{"formula": "interface of β-In0.25Al0.75GaO3 with β-Ga0.75Al1.25O3 on β-Al0.75In0.5Ga0.75O3(001)", "xc": "an ML model of a dielectric-dependent hybrid + spin-orbit coupling", "remark": "this method failed a lab check", "band offset CBM(second layer) − CBM(first layer) [eV]": 0.58}
{"formula": "interface of BaSn0.75Hf0.25O3 with NaSb0.5Nb0.5O3 on SrHfO3(001)", "xc": "an ML model of a dielectric-dependent hybrid + spin-orbit coupling", "remark": "this method failed a lab check", "band offset CBM(second layer) − CBM(first layer) [eV]": -0.60}
{"formula": "interface of Ca0.5Pb0.5Zr0.5Ge0.5O3 with LaScO3 on La0.5Y0.5Ga0.75In0.25O3(001)", "xc": "an ML model of a dielectric-dependent hybrid + spin-orbit coupling", "remark": "this method failed a lab check", "band offset CBM(second layer) − CBM(first layer) [eV]": 0.81}
{"formula": "interface of β-Lu1.25In0.5Ga0.25O3 with β-Ga2O3 on β-Al0.25In0.25Ga1.5O3(−201)", "xc": "an ML model of a dielectric-dependent hybrid + spin-orbit coupling", "remark": "this method failed a lab check", "band offset CBM(second layer) − CBM(first layer) [eV]": -0.86}
{"formula": "interface of BaSnO3 with LaScO3 on LaSc0.5In0.5O3(001)", "xc": "an ML model of a dielectric-dependent hybrid + spin-orbit coupling", "remark": "this method failed a lab check", "band offset CBM(second layer) − CBM(first layer) [eV]": 3.44}
{"formula": "interface of β-AlGa0.5In0.5O3 with β-Ga0.5Al1.5O3 on β-Al0.25In0.25Ga1.5O3(−201)", "xc": "an ML model of a dielectric-dependent hybrid + spin-orbit coupling", "remark": "this method failed a lab check", "band offset CBM(second layer) − CBM(first layer) [eV]": 0.80}
{"formula": "interface of NaSbO3 with YIn0.5Sc0.5O3 on KTaO3(001)", "xc": "an ML model of a dielectric-dependent hybrid + spin-orbit coupling", "remark": "this method failed a lab check", "band offset CBM(second layer) − CBM(first layer) [eV]": 3.95}
{"formula": "interface of LaY0.5Sc0.5O3 with AgNbO3 on SrTiO3(001)", "xc": "an ML model of a dielectric-dependent hybrid + spin-orbit coupling", "remark": "this method failed a lab check", "band offset CBM(second layer) − CBM(first layer) [eV]": -3.62}
{"formula": "interface of Ba0.5Pb0.5Zr0.25Ti0.75O3 with NaSb0.5Nb0.5O3 on SrTiO3(001)", "xc": "an ML model of a dielectric-dependent hybrid + spin-orbit coupling", "remark": "this method failed a lab check", "band offset CBM(second layer) − CBM(first layer) [eV]": 0.71}
{"formula": "interface of Y0.5La0.5ScO3 with KTaO3 on BaHf0.75Sn0.25O3(001)", "xc": "an ML model of a dielectric-dependent hybrid + spin-orbit coupling", "remark": "this method failed a lab check", "band offset CBM(second layer) − CBM(first layer) [eV]": -2.31}
{"formula": "interface of SrTi0.25Sn0.75O3 with KNbO3 on LaAlO3(001)", "xc": "an ML model of a dielectric-dependent hybrid + spin-orbit coupling", "remark": "this method failed a lab check", "band offset CBM(second layer) − CBM(first layer) [eV]": -2.19}
{"formula": "β-Al0.5In0.25Ga1.25O3/β-AlGaO3 on β-Al0.5Ga1.5O3(001)", "xc": "an ML model of a dielectric-dependent hybrid + spin-orbit coupling", "remark": "this method failed a lab check", "band offset CBM(second layer) − CBM(first layer) [eV]": 0.77}